Machine-learning estimates, not calculations

1. bcc Cr(110)/tetragonal AlInP<sub>2</sub>(100) [zincblende (110)]: ML-r2SCAN+rVV10 (remark: this method failed a lab check: work of separation) work of separation 2.65 J/m²
2. Pnma IrGe(101) on P4/nmm LaOF(101): ML-r2SCAN+rVV10 (remark: this method failed a lab check: work of separation) work of separation 1.02 J/m²
3. I41/amd YSi2(103) on I4/mmm La2O2Te(103): ML-r2SCAN+rVV10 (remark: this method failed a lab check: work of separation) work of separation 1.1 J/m²
4. face-centered cubic Th(110)/rhombohedral KLaO<sub>2</sub>(10-14): ML-r2SCAN+rVV10 (remark: this method failed a lab check: work of separation) work of separation 1.13 J/m²
5. AgMg(110)/LaInO<sub>3</sub>(010) (orthorhombic perovskite type) interface: ML-r2SCAN+rVV10 (remark: this method failed a lab check: a work of adhesion's change between two substrates) work of separation 2.57 J/m²
6. cubic BaO(100)/hexagonal CuScO<sub>2</sub>(11-20): ML-r2SCAN+rVV10 work of separation 1.54 J/m²
7. rhombohedral Bi<sub>2</sub>Te<sub>2</sub>Se(0001)/orthorhombic FeP<sub>2</sub>(001): ML-r2SCAN+rVV10 work of separation 0.73 J/m²
8. tetragonal NiF<sub>2</sub>(100)/grossite CaAl<sub>4</sub>O<sub>7</sub>(100): ML-r2SCAN+rVV10 work of separation 0.82 J/m²